Surrogate-model predictions

Compound  Method  Remark  Formation energy [eV/atom]
amorphous Al68La24Sc8 oxide  ML-r2SCAN+rVV10  a learned potential made the glass  -3.43
amorphous SiN₁.₄₃₉ (2.627 g/cc)  ML-r2SCAN+rVV10  a learned potential made the glass  -0.97
amorphous Ti₂₇.₈Sc₇.₄O₆₀.₉N₃.₉  ML-r2SCAN+rVV10  a learned potential made the glass  -3.30
amorphous TiCa (atomic ratio Ti:Ca = 76:24)  ML-r2SCAN  a learned potential made the glass  0.26
amorphous TaNH (atomic ratio Ta:N:H = 46:10:44, 1.725 g/cc)  ML-r2SCAN+rVV10  a learned potential made the glass  -0.25
amorphous Si₂₈.₂W₂.₇Ca₂.₃O₆₆.₈  ML-r2SCAN+rVV10  a learned potential made the glass  -2.91
amorphous Fe84Si16 oxide  ML-r2SCAN+rVV10  a learned potential made the glass  -2.24
amorphous Si₂₆Al₅.₂Ta₄.₈Ba₄O₂₈.₂N₃₁.₈  ML-r2SCAN+rVV10  a learned potential made the glass  -2.01
amorphous Si94Al6 oxynitride with 77% N  ML-r2SCAN+rVV10  a learned potential made the glass  -1.45
amorphous Zr₁₅.₂Nb₁₃Al₃.₅O₆₈.₃  ML-r2SCAN+rVV10  a learned potential made the glass  -3.25
amorphous B₁₃.₁Y₁₂.₇Ta₉.₁La₁.₅O₆₃.₆  ML-r2SCAN+rVV10  a learned potential made the glass  -3.22
amorphous FeHfH (atomic ratio Fe:Hf:H = 76:18:6)  ML-r2SCAN  a learned potential made the glass  0.02
amorphous TaSiAsSe (atomic ratio Ta:Si:As:Se = 13:26:24:37)  ML-r2SCAN+rVV10  a learned potential made the glass  -0.30
amorphous CoZr (atomic ratio Co:Zr = 92:8)  ML-r2SCAN  a learned potential made the glass  0.04
amorphous Ti₂₂.₅Bi₁₀.₅Si₂.₁O₆₄.₉  ML-r2SCAN+rVV10  a learned potential made the glass  -2.78
amorphous ZrAlFe (atomic ratio Zr:Al:Fe = 83:9:8)  ML-r2SCAN  a learned potential made the glass  0.01
amorphous PbO (atomic ratio Pb:O = 97:3, 2.423 g/cc)  ML-r2SCAN+rVV10  a learned potential made the glass  -0.01
Si₀.₁Sb₀.₇₄Te₀.₁₆ glass  ML-r2SCAN+rVV10  a learned potential made the glass  0.12
amorphous Hf₂₃.₂La₇.₆Si₅.₄O₅₄.₂N₉.₆  ML-r2SCAN+rVV10  a learned potential made the glass  -3.32
amorphous Hf41Zr37Al14Si8 oxynitride with 30% N  ML-r2SCAN+rVV10  a learned potential made the glass  -2.94
amorphous Sn₁₉.₉Ge₆.₆W₅.₁O₆₈.₄  ML-r2SCAN+rVV10  a learned potential made the glass  -1.79
amorphous B79Y12P9 oxide  ML-r2SCAN+rVV10  a learned potential made the glass  -2.70
amorphous AgGeTe (atomic ratio Ag:Ge:Te = 18:7:75)  ML-r2SCAN+rVV10  a learned potential made the glass  0.07
amorphous AgGaSe (atomic ratio Ag:Ga:Se = 43:23:34)  ML-r2SCAN+rVV10  a learned potential made the glass  -0.19
amorphous Si₂₁.₁Sc₁₄.₇O₆₄.₂  ML-r2SCAN+rVV10  a learned potential made the glass  -3.26
amorphous AsSe (atomic ratio As:Se = 74:26)  ML-r2SCAN+rVV10  a learned potential made the glass  0.06
amorphous MgB (atomic ratio Mg:B = 17:83)  ML-r2SCAN  a learned potential made the glass  -0.05
amorphous Mg₂₄Si₁₉.₆O₄₂.₉N₁₃.₅  ML-r2SCAN+rVV10  a learned potential made the glass  -2.52
amorphous Zr₁₅Si₉.₃Hf₇.₇Ti₁.₃O₆₆.₇  ML-r2SCAN+rVV10  a learned potential made the glass  -3.44
amorphous Si₂₈.₉Nb₆Zr₂.₆O₃₁.₂N₃₁.₂  ML-r2SCAN+rVV10  a learned potential made the glass  -1.95
amorphous GeAsSe (atomic ratio Ge:As:Se = 21:15:64)  ML-r2SCAN+rVV10  a learned potential made the glass  -0.13
amorphous Al₁₄.₃Si₁₀.₇Hf₁₀.₇O₆₄.₃  ML-r2SCAN+rVV10  a learned potential made the glass  -3.27